Surrogate-model predictions

estimated HSE06 predicts that the Ni_Hf substitutional defect in the first coordination shell of Zr at a site normally held by Hf in monoclinic HfO2 (remark: shallow levels aren't counted) has a +1/0 level, VBM-referenced of 0.61 eV.

estimated HSE06 predicts that C on Al's site next to Li on Al's site in wurtzite AlN (remark: shallow levels aren't counted) has a ε(+2/+1) above the valence band maximum of 0.27 eV.

ML-HSE06 predicts that Mg on Si's site next to Sc on Si's site in β-Si3N4 [P63/m] (remark: shallow levels aren't counted) has a transition level above valence band (-2/-3) of 2.44 eV.

ML-predicted HSE06 predicts that B on Si's site next to interstitial vanadium (V, which isn't a vacancy) in diamond cubic Si [Fd-3m] (remark: shallow levels aren't counted) has a (+1/0) thermodynamic transition level above the valence band edge of 0.83 eV.